We used a machine-learned model to estimate what the named method would give for every value below; these are not calculations or measurements. Some random noise has been added.

Result for the Al_Ge substitutional defect next to Sc occupying one Si site in SiGe (remark: all defects neutral), ML-estimated HSE06 level, pair binding energy: 0.36 eV.
In the case of an extra Ni atom between lattice sites at the interface of Ti (hcp) on SiGe(110) (remark: an idealized interface), the segregation energy (final minus initial energy as the dopant leaves the semiconductor interior for the best interface site) from ML-estimated r2SCAN is -2.3 eV.
With the ML-estimated r2SCAN functional, the interface segregation energy (lowest-energy interface site minus semiconductor bulk site) for substitutional Zn on the Si site at an interface site in the TaAl3/Si(001) stack (remark: an idealized interface) works out to -1.9 eV.
With ML-estimated r2SCAN, the separation energy per unit area (after relaxation, impurity kept on the side that minimizes the energy) for the Co(0001)/Ta-ended TaN(10-11) (tungsten carbide structure) interface after the addition of S impurities at 1.4e15 cm⁻² (remark: not checked against measurements) is about 2.2 J/m2.
Applied to O occupying one C site paired with the O interstitial at nearest-neighbour distance in 3C-SiC, ML-estimated HSE06 gives the pairing energy (isolated neutral defects minus neutral pair, positive if bound) as 3.64 eV.
For Rh(111) on rock salt-type TiN(001) with S at a dose of 1.3e15 cm^-2 where the two meet (remark: this method has passed no lab check, and failed one on pairs that react), the relaxed work of separation (cost per unit area of detaching the film, with the impurity on the more favourable face) expected from ML-estimated r2SCAN+rVV10 is 1.1 J/m².
The value we adopt for the ML-estimated HSE06 binding energy of the nearest-neighbour configuration of substitutional As and the Ta_i defect in Ge (remark: all defects neutral) is 0.5 eV.
